Crystal & Method & γ$_{int}$ [J m-2] \\
\hline
ZnSe(001) with a La overlayer & ML-r²SCAN & -4.34 \\
ZnO(10-10) with an Au$_{3}$Cu overlayer & ML-r²SCAN & 1.08 \\
YCu2 on Si(111), with segregated F & ML-r²SCAN & -1.55 \\
Ge(111) with a LaSe overlayer & ML-r²SCAN & 0.47 \\
Si(111) with an Y$_{3}$Au$_{2}$ overlayer & ML-r²SCAN & -0.26 \\
Si(111) with an AuCu overlayer, with N segregation & ML-r²SCAN & 0.36 \\
O-terminated diamond(100) with an Y$_{2}$C overlayer & ML-r²SCAN & -6.19 \\
O-terminated diamond(100) with a Ni overlayer & ML-r²SCAN & -0.92 \\
BeTe(001) with a VH$_{2}$ overlayer & ML-r²SCAN & 1.11 \\
4H-SiC(0001) with a NiSi overlayer & ML-r²SCAN & 1.94 \\
ScNiSi on Si(001), with segregated Li & ML-r²SCAN & 0.68 \\
c-BN(110) with a Pd$_{2}$B overlayer & ML-r²SCAN & 3.75 \\
CoSi2 on AlAs(110) & ML-r²SCAN & 1.59 \\
BP(001) with a Pd$_{3}$B overlayer & ML-r²SCAN & 0.82 \\
AlGaN$_{2}$(10-10) with a Ti$_{3}$Ga overlayer & ML-r²SCAN & -0.76 \\
ScNi on 6H-SiC(0001) & ML-r²SCAN & 1.13 \\
AlGaAs$_{2}$(001) with a VPd$_{3}$ overlayer & ML-r²SCAN & 0.27 \\
α-FeSi2 on β-Ga2O3(100) & ML-r²SCAN & -0.31 \\
ZnTe(110) with a W$_{5}$Si$_{3}$ overlayer & ML-r²SCAN & 1.75 \\
Ga$_{2}$AsSb(001) with an AuCu overlayer & ML-r²SCAN & 0.56 \\
Ni3Si on 4H-SiC(0001) & ML-r²SCAN & 1.54 \\
Si(111) with a Zr$_{2}$Pd overlayer, with Ge segregation & ML-r²SCAN & -0.45 \\
AuZn on ZnO(10-10) & ML-r²SCAN & 0.74 \\
AlGaN$_{2}$(10-10) with an YGa$_{2}$ overlayer & ML-r²SCAN & 1.01 \\
ScGe on Ge(110) & ML-r²SCAN & 0.75 \\
CdS(0001) with a HfSi overlayer & ML-r²SCAN & -0.28 \\
Hf on GaN(000-1) & ML-r²SCAN & -3.44 \\
TaC on diamond(110) & ML-r²SCAN & 4.62 \\
InAs(100) with a HfC overlayer & ML-r²SCAN & 0.83 \\
ZnO(000-1) with a Hf$_{3}$Si$_{2}$ overlayer & ML-r²SCAN & -3.36 \\
WSi2 on α-Ga2O3(11-20) & ML-r²SCAN & -0.38 \\
4H-SiC(0001) with a TiC overlayer & ML-r²SCAN & 1.15 \\